CoFeZn2P2O10 (space group P-1)
functional: ML-r²SCAN+U and HSE06
ν of the strongest IR band: 979 cm⁻¹

Sr3NbAg3GeS6 (space group P63mc)
functional: ML-r²SCAN+rVV10 and r²SCAN
ν of the strongest IR band: 311 cm⁻¹

Sn8AgSrBa6O24 (space group Amm2)
functional: ML-r2SCAN meta-GGA
ν of the strongest IR band: 335 cm⁻¹

CdK2H4 (space group Pnma)
functional: ML-r2SCAN meta-GGA
ν of the strongest IR band: 727 cm⁻¹

CeO2 (cerium dioxide) (space group P4_2/nmc)
functional: ML-r2SCAN meta-GGA
ν of the strongest IR band: 261 cm⁻¹

Zn3V4P6O24 (space group P-1)
functional: ML-r²SCAN+U and HSE06
ν of the strongest IR band: 991 cm⁻¹

CrCeSbO6 (space group P-31c)
functional: ML-r²SCAN+U and HSE06
ν of the strongest IR band: 449 cm⁻¹

Hg2AlCr3Se8 (space group R-3m)
functional: ML-r²SCAN and PBEsol+U
ν of the strongest IR band: 250 cm⁻¹

UYCs2Se4 (space group P2/m)
functional: ML-r2SCAN meta-GGA
ν of the strongest IR band: 132 cm⁻¹

SrLaAgSe2S (space group Cm)
functional: ML-r²SCAN+rVV10 and r²SCAN
ν of the strongest IR band: 165 cm⁻¹

MnRb2Se2 (space group Immm)
functional: ML-r²SCAN+rVV10 and r²SCAN
ν of the strongest IR band: 190 cm⁻¹

Cr2SrO4 (space group I4_1/a)
functional: ML-r2SCAN meta-GGA
ν of the strongest IR band: 475 cm⁻¹